Surrogate-model predictions

{"formula": "polar orthorhombic HfO2", "case": "Lu_Hf-Y_Hf complex", "xc": "ML-predicted HSE06", "binding energy (attraction positive) for Lu_Hf(0) + Y_Hf(0) → Lu_Hf–Y_Hf(0) [eV]": 0.72}
{"formula": "3C-SiC", "sg": "F-43m", "case": "B on the Si sublattice directly beside Mo on the Si sublattice", "xc": "estimated HSE06", "energy lowering upon pairing, B_Si(-1) + Mo_Si(+2) → B_Si–Mo_Si(+1) [eV]": 1.11}
{"formula": "alpha-Al2O3", "sg": "R-3c", "case": "nearest-neighbor pair of interstitial chromium and a Ba_Al substitution", "xc": "ML-HSE06", "remark": "shallow levels aren't counted", "transition level above valence band (+3/+2) [eV]": 0.41}
{"formula": "Hf0.5Zr0.5O2 in hafnia's polar orthorhombic form, with Hf and Zr in alternate (001) planes", "case": "Ba_Hf-Be_Zr complex", "xc": "surrogate HSE06", "remark": "shallow levels aren't counted", "transition level above valence band (-2/-4) [eV]": 2.37}
{"formula": "wurtzite GaN", "case": "Cd on Ga's site next to interstitial Mn", "xc": "surrogate HSE06", "remark": "shallow levels aren't counted", "transition level for +2/+1 relative to the VBM [eV]": 1.2}
{"formula": "zinc-blende ZnSe", "sg": "F-43m", "case": "C at a site normally held by Zn in the first coordination shell of the Na_i defect", "xc": "ML-estimated HSE06", "remark": "shallow levels aren't counted", "+1/-1 thermodynamic level (from VBM) [eV]": 1.74}
{"formula": "fluorite CaF2", "case": "extra, interstitial fluorine atom beside an extra, interstitial cobalt atom", "xc": "ML-HSE06", "remark": "shallow levels aren't counted", "thermodynamic 0/-1 level above the valence band [eV]": 7.57}
{"formula": "SiGe, ordered as zinc blende (the real alloy is random)", "case": "Sb on Si's site next to interstitial K", "xc": "ML-predicted HSE06", "remark": "shallow levels aren't counted", "thermodynamic charge transition level (+2/0) from the valence band [eV]": 0.94}
{"formula": "Ag", "case": "F_i, fcc", "xc": "ML-estimated r2SCAN", "activation energy for migration [eV]": 0.33}
{"formula": "wurtzite ZnO", "case": "vacancy-assisted Cu on Zn sites (with V_Zn) with charge -3", "xc": "surrogate HSE06", "migration barrier [eV]": 1.14}
{"formula": "hexagonal La2O3", "case": "one Ga atom in place of a host La atom adjacent to the O vacancy", "xc": "ML-HSE06", "remark": "shallow levels aren't counted", "transition level for -2/-3 relative to the VBM [eV]": 4.92}
{"formula": "alpha-quartz SiO2", "sg": "P3221", "case": "complex of Li substituting for Si and a Mg_Si substitution", "xc": "ML-HSE06", "binding energy for all-neutral constituents [eV]": 3.93}
{"formula": "zircon-type HfSiO4", "case": "P in place of one Si atom beside Fe in place of one Hf atom", "xc": "ML-estimated HSE06", "binding energy (Fermi level at the valence band's top) [eV]": -0.62}
{"formula": "sinoite (Si2N2O)", "case": "complex of substitutional P on the O site and one Mg atom in place of a host Si atom at nearest-neighbour separation", "xc": "ML-predicted HSE06", "pair binding energy (Mg_Si(+1) + P_O(+2) → Mg_Si–P_O(+3)) [eV]": 6.2}
{"formula": "zinc-blende GaAs", "case": "extra C atom between lattice sites immediately neighbouring one Si atom in place of a host As atom", "xc": "ML-HSE06", "binding energy evaluated at the valence band's top [eV]": 1.5}
{"formula": "germanium", "case": "Nb_Ge substitutional defect adjacent to Au substituting for Ge", "xc": "ML-HSE06", "binding energy of the pair in charge state 0 [eV]": 0.93}